Values estimated by a neural network.

When a Sc-for-Mg substitution in ordered Mg<sub>0.25</sub>Cd<sub>0.75</sub>Te in P-43m (defect formation energy minimized over growth conditions) is calculated with ML-r²SCAN+rVV10 with HSE06 band edges (remark: further charges may be stable), the formation energy with Fermi level in mid gap is 0.5 eV.
When the (110) surface of GdSc2O4Cl in P4/mmm (from the bulk band edges) is calculated with ML-HSE06 hybrid DFT, the ionization energy is 7.0 eV.
When Ni<sub>2</sub>VSe<sub>4</sub> in C2/m is calculated with ML-r2SCAN meta-GGA, the estimated band gap is 0.0 eV.
When Ca<sub>18</sub>Sn<sub>2</sub>Te<sub>6</sub>P<sub>3</sub>I<sub>15</sub> in C2/m is calculated with ML-r²SCAN+rVV10, the energy of formation is -1.7 eV/atom.
We ran ML-r²SCAN+rVV10 on melt-quenched amorphous Si<sub>28.6</sub>Mg<sub>4.5</sub>Ge<sub>1.7</sub>O<sub>65.2</sub> (remark: a learned potential made the glass) and found that its Young's modulus is 68 GPa.
We ran ML-r2SCAN meta-GGA on ordered CaSn<sub>0.5</sub>Ge<sub>0.5</sub> in P3 and found that its energy of formation is -0.7 eV/atom.
We ran ML-r²SCAN with HSE06 band edges on an Al-for-Mg substitution in MgSeO<sub>3</sub> in Pnma (defect formation energy minimized over growth conditions) (remark: further charges may be stable) and found that its formation energy with Fermi level in mid gap is 1.9 eV.
We ran ML-r2SCAN meta-GGA on Ga4As9P3O36 in C2/c and found that its electronic permittivity is 2.9.
When amorphous Si71Ca29 oxynitride with 81% N is calculated with ML-r²SCAN+rVV10 (remark: a learned potential made the glass), the formation energy is -1.6 eV/atom.
When a stack of two AlTe monolayers is calculated with ML-r²SCAN+rVV10 (remark: this method failed a lab check), the work of separation is 0.21 J/m².
We ran ML-r²SCAN+rVV10 on a learned potential's paths on In interstitial migration in InLu<sub>3</sub>As<sub>4</sub> in P-43m (ion charge: 3, path: the easiest) and found that its migration barrier is 0.7 eV.
When Ti<sub>2</sub>Mo<sub>8</sub>Cd<sub>2</sub>Hg<sub>4</sub>C<sub>5</sub> in P-3m1 is calculated with ML-r2SCAN meta-GGA, the shear modulus is 65 GPa.